Ba$_{0.5}$Sr$_{0.5}$Hf$_{0.5}$Ti$_{0.5}$O$_{3}$/SrSnO$_{3}$, coherently strained to (001)-oriented CaZrO$_{3}$ was studied in an ML model of a dielectric-dependent hybrid with spin–orbit coupling (remark: this method failed a lab check), where its hole barrier from the first layer into the second equals 0.55 eV. β-Al$_{0.75}$Ga$_{1.25}$O$_{3}$/β-AlGaO$_{3}$, coherently strained to (−201)-oriented β-Al$_{0.25}$Ga$_{1.75}$O$_{3}$ was studied in an ML model of a dielectric-dependent hybrid with spin–orbit coupling (remark: this method failed a lab check), where its hole barrier from the first layer into the second equals 0.08 eV. Within an ML model of a dielectric-dependent hybrid with spin–orbit coupling, La0.5Y0.5InO3/LaAl0.5Sc0.5O3 on KSbO3(001) (remark: this method failed a lab check) is found to have a hole barrier from the first layer into the second of 0.20 eV. La$_{0.5}$Bi$_{0.5}$Ga$_{0.75}$In$_{0.25}$O$_{3}$/NaNbO$_{3}$, coherently strained to (001)-oriented LaAlO$_{3}$ was studied in an ML model of a dielectric-dependent hybrid with spin–orbit coupling (remark: this method failed a lab check), where its hole barrier from the first layer into the second equals 0.98 eV. PbHfO$_{3}$/SrZr$_{0.75}$Sn$_{0.25}$O$_{3}$, coherently strained to (001)-oriented NdScO$_{3}$ was studied in an ML model of a dielectric-dependent hybrid with spin–orbit coupling (remark: this method failed a lab check), where its hole barrier from the first layer into the second equals 1.40 eV. β-Al$_{0.5}$In$_{0.5}$GaO$_{3}$/β-Al$_{1.25}$Ga$_{0.75}$O$_{3}$, coherently strained to (−201)-oriented β-Ga$_{2}$O$_{3}$ was studied in an ML model of a dielectric-dependent hybrid with spin–orbit coupling (remark: this method failed a lab check), where its hole barrier from the first layer into the second equals 0.68 eV. Within an ML model of a dielectric-dependent hybrid with spin–orbit coupling, SrZr$_{0.25}$Hf$_{0.75}$O$_{3}$/BaHf$_{0.5}$Sn$_{0.5}$O$_{3}$, coherently strained to (001)-oriented LaInO$_{3}$ (remark: this method failed a lab check) is found to have a hole barrier from the first layer into the second of 0.02 eV. Within an ML model of a dielectric-dependent hybrid with spin–orbit coupling, KTa$_{0.5}$Sb$_{0.5}$O$_{3}$/K$_{0.5}$Na$_{0.5}$NbO$_{3}$, coherently strained to (001)-oriented BaSn$_{0.5}$Ti$_{0.5}$O$_{3}$ (remark: this method failed a lab check) is found to have a hole barrier from the first layer into the second of -0.50 eV. β-Al$_{1.25}$In$_{0.25}$Ga$_{0.5}$O$_{3}$/β-In$_{0.25}$Ga$_{1.75}$O$_{3}$, coherently strained to (−201)-oriented β-Al$_{0.5}$In$_{0.25}$Ga$_{1.25}$O$_{3}$ was studied in an ML model of a dielectric-dependent hybrid with spin–orbit coupling (remark: this method failed a lab check), where its hole barrier from the first layer into the second equals -0.26 eV. Within an ML model of a dielectric-dependent hybrid with spin–orbit coupling, PbHf$_{0.75}$Sn$_{0.25}$O$_{3}$/KNbO$_{3}$, coherently strained to (001)-oriented SrTiO$_{3}$ (remark: this method failed a lab check) is found to have a hole barrier from the first layer into the second of 0.86 eV. PbTiO$_{3}$/LaGaO$_{3}$, coherently strained to (001)-oriented LSAT was studied in an ML model of a dielectric-dependent hybrid with spin–orbit coupling (remark: this method failed a lab check), where its hole barrier from the first layer into the second equals 1.42 eV. β-AlIn0.25Ga0.75O3/β-Al0.25In0.5Ga1.25O3 on β-Al0.5Ga1.5O3(001) was studied in an ML model of a dielectric-dependent hybrid with spin–orbit coupling (remark: this method failed a lab check), where its hole barrier from the first layer into the second equals -0.36 eV. Within an ML model of a dielectric-dependent hybrid with spin–orbit coupling, BaHf$_{0.75}$Ti$_{0.25}$O$_{3}$/La$_{0.5}$Y$_{0.5}$ScO$_{3}$, coherently strained to (001)-oriented Ba$_{0.5}$Pb$_{0.5}$Hf$_{0.75}$Ti$_{0.25}$O$_{3}$ (remark: this method failed a lab check) is found to have a hole barrier from the first layer into the second of -0.15 eV. Within an ML model of a dielectric-dependent hybrid with spin–orbit coupling, β-Al0.75In0.5Ga0.75O3/β-Al0.75Ga1.25O3 on β-Al0.5Ga1.5O3(001) (remark: this method failed a lab check) is found to have a hole barrier from the first layer into the second of 0.25 eV. Within an ML model of a dielectric-dependent hybrid with spin–orbit coupling, Ba$_{0.5}$Pb$_{0.5}$Hf$_{0.25}$Sn$_{0.75}$O$_{3}$/LaScO$_{3}$, coherently strained to (001)-oriented SrSnO$_{3}$ (remark: this method failed a lab check) is found to have a hole barrier from the first layer into the second of 0.14 eV. Within an ML model of a dielectric-dependent hybrid with spin–orbit coupling, Ca0.5Pb0.5Zr0.5Sn0.5O3/SrHfO3 on Ba0.5Pb0.5SnO3(001) (remark: this method failed a lab check) is found to have a hole barrier from the first layer into the second of 1.24 eV. SrSnO$_{3}$/LaScO$_{3}$, coherently strained to (001)-oriented La$_{0.5}$Bi$_{0.5}$InO$_{3}$ was studied in an ML model of a dielectric-dependent hybrid with spin–orbit coupling (remark: this method failed a lab check), where its hole barrier from the first layer into the second equals -0.56 eV. Within an ML model of a dielectric-dependent hybrid with spin–orbit coupling, Sr$_{0.5}$Pb$_{0.5}$Zr$_{0.75}$Sn$_{0.25}$O$_{3}$/Ba$_{0.5}$Sr$_{0.5}$HfO$_{3}$, coherently strained to (001)-oriented LaInO$_{3}$ (remark: this method failed a lab check) is found to have a hole barrier from the first layer into the second of 1.10 eV. β-Al1.5In0.25Ga0.25O3/β-AlIn0.25Ga0.75O3 on β-Al1.25Ga0.75O3(001) was studied in an ML model of a dielectric-dependent hybrid with spin–orbit coupling (remark: this method failed a lab check), where its hole barrier from the first layer into the second equals -0.16 eV. Within an ML model of a dielectric-dependent hybrid with spin–orbit coupling, SrHfO$_{3}$/KTaO$_{3}$, coherently strained to (001)-oriented PbHfO$_{3}$ (remark: this method failed a lab check) is found to have a hole barrier from the first layer into the second of -0.51 eV. Within an ML model of a dielectric-dependent hybrid with spin–orbit coupling, β-Al$_{1.5}$Ga$_{0.5}$O$_{3}$/β-AlGaO$_{3}$, coherently strained to (001)-oriented β-Ga$_{2}$O$_{3}$ (remark: this method failed a lab check) is found to have a hole barrier from the first layer into the second of -0.17 eV. Ba$_{0.5}$Pb$_{0.5}$SnO$_{3}$/PbHfO$_{3}$, coherently strained to (001)-oriented KTaO$_{3}$ was studied in an ML model of a dielectric-dependent hybrid with spin–orbit coupling (remark: this method failed a lab check), where its hole barrier from the first layer into the second equals -0.59 eV. Within an ML model of a dielectric-dependent hybrid with spin–orbit coupling, NaTa$_{0.25}$Nb$_{0.75}$O$_{3}$/LaAl$_{0.5}$Sc$_{0.5}$O$_{3}$, coherently strained to (001)-oriented BaSnO$_{3}$ (remark: this method failed a lab check) is found to have a hole barrier from the first layer into the second of 0.30 eV. K$_{0.5}$Ag$_{0.5}$SbO$_{3}$/KTaO$_{3}$, coherently strained to (001)-oriented CaHfO$_{3}$ was studied in an ML model of a dielectric-dependent hybrid with spin–orbit coupling (remark: this method failed a lab check), where its hole barrier from the first layer into the second equals 0.59 eV. Within an ML model of a dielectric-dependent hybrid with spin–orbit coupling, NaSbO$_{3}$/NaTaO$_{3}$, coherently strained to (001)-oriented BaTiO$_{3}$ (remark: this method failed a lab check) is found to have a hole barrier from the first layer into the second of -0.36 eV. Within an ML model of a dielectric-dependent hybrid with spin–orbit coupling, Y0.5Bi0.5ScO3/LaAl0.5Sc0.5O3 on PbHfO3(001) (remark: this method failed a lab check) is found to have a hole barrier from the first layer into the second of 0.74 eV. K$_{0.5}$Na$_{0.5}$TaO$_{3}$/Ba$_{0.5}$Sr$_{0.5}$Hf$_{0.75}$Ti$_{0.25}$O$_{3}$, coherently strained to (001)-oriented NdScO$_{3}$ was studied in an ML model of a dielectric-dependent hybrid with spin–orbit coupling (remark: this method failed a lab check), where its hole barrier from the first layer into the second equals 0.14 eV. SrZr$_{0.75}$Hf$_{0.25}$O$_{3}$/Ba$_{0.5}$Ca$_{0.5}$ZrO$_{3}$, coherently strained to (001)-oriented Ba$_{0.5}$Ca$_{0.5}$ZrO$_{3}$ was studied in an ML model of a dielectric-dependent hybrid with spin–orbit coupling (remark: this method failed a lab check), where its hole barrier from the first layer into the second equals -0.01 eV. LaAlO$_{3}$/AgTa$_{0.25}$Nb$_{0.75}$O$_{3}$, coherently strained to (001)-oriented K$_{0.5}$Na$_{0.5}$NbO$_{3}$ was studied in an ML model of a dielectric-dependent hybrid with spin–orbit coupling (remark: this method failed a lab check), where its hole barrier from the first layer into the second equals -0.71 eV. Within an ML model of a dielectric-dependent hybrid with spin–orbit coupling, La0.5Bi0.5AlO3/LaAl0.25Ga0.75O3 on KTaO3(001) (remark: this method failed a lab check) is found to have a hole barrier from the first layer into the second of 0.15 eV. Within an ML model of a dielectric-dependent hybrid with spin–orbit coupling, β-Al1.5Ga0.5O3/β-Al1.25In0.25Ga0.5O3 on β-Al0.5In0.25Ga1.25O3(010) (remark: this method failed a lab check) is found to have a hole barrier from the first layer into the second of 0.01 eV. Within an ML model of a dielectric-dependent hybrid with spin–orbit coupling, La$_{0.5}$Bi$_{0.5}$Al$_{0.75}$Sc$_{0.25}$O$_{3}$/BaTiO$_{3}$, coherently strained to (001)-oriented AgTaO$_{3}$ (remark: this method failed a lab check) is found to have a hole barrier from the first layer into the second of 0.20 eV.